These calculated values have been blurred a little, so none is exact

approximate HSE06 run on α-quartz SiO2 (P3221), Mg_Si-S_O complex (remark: the host may rearrange around Mg_Si(0)) finished: binding energy with pair and constituents neutral = 4.07 eV
approximate HSE06 run on zinc-blende GaAs, nearest-neighbor pair of a hydrogen interstitial and beryllium substituting for gallium finished: complex binding energy with E_F at the valence band's top = 0.42 eV
approximate HSE06 run on α-Al2O3, nearest-neighbor pair of Mg substituting for Al and Ge replacing an Al atom (remark: some electrons of Ge_Al–Mg_Al(-3) may be the host's own) finished: binding energy (positive if they attract) (Ge_Al(-2) + Mg_Al(-1) → Ge_Al–Mg_Al(-3)) = -0.24 eV
approximate HSE06 run on diamond cubic Si, Pt on the Si sublattice and B on the Si sublattice side by side finished: energy released by the reaction B_Si(-1) + Pt_Si(+1) → B_Si–Pt_Si(0) = -0.17 eV
approximate HSE06 run on diamond, nearest-neighbour pair of Si on the C sublattice and substitutional Ge on the C site finished: binding energy of the pair in charge state +1 = -2.24 eV
approximate HSE06 run on wurtzite ZnO (P63mc), complex of a vacancy on the Zn site and a vacant Zn site (remark: the host may rearrange around v_Zn–v_Zn(-1)) finished: complex binding energy, v_Zn(-1) + v_Zn(0) → v_Zn–v_Zn(-1) = 1.03 eV
approximate HSE06 run on 4H-SiC, first-neighbour pair formed by P on the C sublattice and a vacant Si site (remark: P_C–v_Si(0) can rearrange into a lower defect; P_C–v_Si can rearrange into a lower defect; v_Si can rearrange into a lower defect) finished: neutral-state association energy = 4.18 eV
approximate HSE06 run on wurtzite AlN, C_N-V_Al pair (remark: C_N–v_Al(+5) can rearrange into a lower defect; C_N–v_Al(+5) may not be converged; C_N–v_Al can rearrange into a lower defect; C_N(+4) may not be converged; v_Al can rearrange into a lower defect) finished: binding energy of the +5 complex = 7.51 eV
approximate HSE06 run on monoclinic ZrO2 (P21/c), nearest-neighbor pair of Sr in place of one Zr atom and C replacing an O atom finished: binding energy (attraction positive) for C_O(0) + Sr_Zr(-2) → C_O–Sr_Zr(-2) = 0.66 eV
approximate HSE06 run on monoclinic HfO2 (P21/c), C at a site normally held by O directly beside the Ba_Hf substitutional defect (remark: the host may rearrange around Ba_Hf–C_O(+6); Ba_Hf–C_O(+6) may not be converged; the host may rearrange around Ba_Hf(+1); a lower state of Ba_Hf(+1) may be missing; the host may rearrange around C_O(+6); C_O(+6) may not be converged) finished: binding energy evaluated at the host's own trapped hole's level = 1.27 eV
approximate HSE06 run on zircon-type HfSiO4, Al substituting for Si directly beside P occupying one Si site (remark: Al_Si–P_Si(-4) has rearranged away from the named sites; some electrons of Al_Si–P_Si(-4) may be the host's own; some electrons of P_Si(-3) may be the host's own) finished: binding energy (attraction positive) for Al_Si(-1) + P_Si(-3) → Al_Si–P_Si(-4) = -0.45 eV
approximate HSE06 run on β-Ga2O3, nearest-neighbor pair of tin replacing a gallium atom and fluorine on the oxygen site finished: binding energy for all-neutral constituents = -0.17 eV
approximate HSE06 run on cubic Y2O3 (Ia-3), complex of a single O vacancy and F at a site normally held by O at nearest-neighbour separation finished: binding energy (positive if they attract) (between neutral defects) = -0.1 eV
approximate HSE06 run on wurtzite GaN, substitutional F on the N site adjacent to interstitial F (remark: F_i can rearrange into a lower defect) finished: binding energy (Fermi level at the conduction band's bottom) = 1.9 eV
approximate HSE06 run on Hf0.5Zr0.5O2 in hafnia's polar orthorhombic form, with Hf and Zr in alternate (001) planes, W_Hf-V_O complex finished: binding energy for E_F pinned at the host's own trapped hole's level = 0.33 eV
approximate HSE06 run on cubic Sc2O3, substitutional F on the O sublattice next to a Si atom occupying a Sc site finished: binding energy (positive if they attract) (F_O(-1) + Si_Sc(-1) → F_O–Si_Sc(-2)) = 1.43 eV